TaN<sub>3</sub> (space group No. 139), interchange of one N atom and one Ta atom, charge: 0 by ML-r2SCAN meta-GGA → swap energy ΔE<sub>swap</sub> for two nearby atoms 6.60 eV
CsZn4P3 (space group P4/mmm), one zinc and one cesium atom with their lattice sites swapped, charge: 0 by ML-r2SCAN+rVV10 → swap energy ΔE<sub>swap</sub> for two nearby atoms 3.56 eV
Na<sub>3</sub>NbS<sub>4</sub> (space group No. 43), interchange of one Nb atom and one Na atom, charge: 0 by ML-r2SCAN+rVV10 → swap energy ΔE<sub>swap</sub> for two nearby atoms 3.23 eV
SrPd (space group No. 63), interchange of one Sr atom and one Pd atom, charge: 0 by ML-r2SCAN meta-GGA → swap energy ΔE<sub>swap</sub> for two nearby atoms 3.96 eV
BaPtSb (space group P-6m2), Pt and Sb on each other's sites, charge: 0 by ML-r2SCAN+rVV10 → swap energy ΔE<sub>swap</sub> for two nearby atoms 1.35 eV
Sc<sub>6</sub>WS<sub>12</sub> (space group No. 148), interchange of one Sc atom and one W atom, charge: 0 by ML-r2SCAN meta-GGA → swap energy ΔE<sub>swap</sub> for two nearby atoms 0.65 eV
C<sub>7</sub>H<sub>17</sub>NO<sub>7</sub>S (space group No. 2), interchange of one N atom and one S atom, charge: 0 by ML-r2SCAN meta-GGA → swap energy ΔE<sub>swap</sub> for two nearby atoms 5.41 eV
Y5Ti3Zn5Au (space group P-62m), Ti and Zn on each other's sites, charge: 0 by ML-r2SCAN meta-GGA → swap energy ΔE<sub>swap</sub> for two nearby atoms 0.62 eV
H<sub>4</sub>Te (space group No. 114), interchange of one H atom and one Te atom, charge: 0 by ML-r2SCAN meta-GGA → swap energy ΔE<sub>swap</sub> for two nearby atoms 1.86 eV
SrY2O4 (space group Fd-3m), Sr and Y on each other's sites, charge: 0 by ML-r2SCAN meta-GGA → swap energy ΔE<sub>swap</sub> for two nearby atoms 0.98 eV
Mg2ZnS3 (space group Fdd2), Zn and Mg on each other's sites, charge: 0 by ML-r2SCAN meta-GGA → swap energy ΔE<sub>swap</sub> for two nearby atoms -0.01 eV
ScCu (space group No. 51), interchange of one Cu atom and one Sc atom, charge: 0 by ML-r2SCAN meta-GGA → swap energy ΔE<sub>swap</sub> for two nearby atoms 1.80 eV
MgNi<sub>5</sub>Ge<sub>3</sub> (space group No. 193), interchange of one Ge atom and one Ni atom, charge: 0 by ML-r2SCAN meta-GGA → swap energy ΔE<sub>swap</sub> for two nearby atoms 1.65 eV
NdHfSi (space group No. 139), interchange of one Nd atom and one Hf atom, charge: 0 by ML-r2SCAN meta-GGA → swap energy ΔE<sub>swap</sub> for two nearby atoms 1.53 eV
ScInTe<sub>3</sub> (space group No. 62), interchange of one In atom and one Te atom, charge: 0 by ML-r2SCAN meta-GGA → swap energy ΔE<sub>swap</sub> for two nearby atoms 2.91 eV
ordered Sc<sub>0.25</sub>Ga<sub>0.75</sub>N (space group No. 8), interchange of one Ga atom and one Sc atom, charge: 0 by ML-r2SCAN meta-GGA → swap energy ΔE<sub>swap</sub> for two nearby atoms -0.62 eV